ML-HSE06 gives the (100) surface of Ga2O3 (Pccn) (from the bulk band edges) a conduction band minimum below the vacuum level of 3.91 eV.
ML-r²SCAN gives the (100) surface of La4C3 (I-43d) a predicted surface band gap of 0.18 eV.
ML-r²SCAN predicts that BaBi5 (P6/mmm) has a reflectivity (650 nm) of 70.6 %.
ML-r²SCAN+rVV10 gives Sc3ZrSe4 (P-43m) a ρλ of 20.2 ×10⁻¹⁶ Ω m².
ML-r²SCAN gives RbLa9U4O24 (I4/m) a me* (DOS) of 11.5 m_e.
ML-r²SCAN with HSE06 band edges gives a ZrVSi/c-BN(001) Schottky junction (remark: this method failed a lab check) a Schottky barrier to the valence band of 2.59 eV.
ML-r²SCAN predicts that Pr12Fe6Si (Im-3) has a C12 of 30 GPa.
ML-HSE06 gives InAl2As3 (Cc) an electronic polarisability of 25.4 Å³ per formula unit.